A fitted model's guesses for known or invented materials (not first-principles results).

crystal  symmetry  functional  enthalpy of formation [eV atom⁻¹]
IrOsRe₆  Pmm2  ML-DFT-r2SCAN  -0.10